Estimates for ideal, clean interfaces

formula & method & remark & work of separation [J/m²] \\
\hline
LiO(11-20) grown on trigonal Si$_3$N$_4$(10-10) & ML-estimated r2SCAN+rVV10 & - & 2.9 \\
Cmcm Pd3Te2(010) on P-4m2 Si3Ge(112) [diamond structure (110)] & ML-estimated r2SCAN+rVV10 & this method failed a lab check: work of separation & 1.9 \\
Zn(0001) on MoC(10−10) (tungsten carbide structure) & ML-estimated r2SCAN+rVV10 & this method has passed no lab check, and failed one on pairs that react & 2 \\
PrScO$_3$(101) grown on Ba$_2$MgWO$_6$(100) & ML-estimated r2SCAN+rVV10 & - & 2.5 \\
P63/mmc Sm(0001) on I41md NbAs(101) & ML-estimated r2SCAN+rVV10 & - & 3.2 \\
P21/m ZrTe3(001) on P63/mmc V2AlC(0001) & ML-estimated r2SCAN+rVV10 & - & 2.1 \\
HfTe$_2$(0001) grown on WSe$_2$(0001) & ML-estimated r2SCAN+rVV10 & this method failed a lab check: work of separation & 0.3 \\
Pm-3m ScPd3(100) on Im-3m Li(100) & ML-estimated r2SCAN+rVV10 & - & 2.7 \\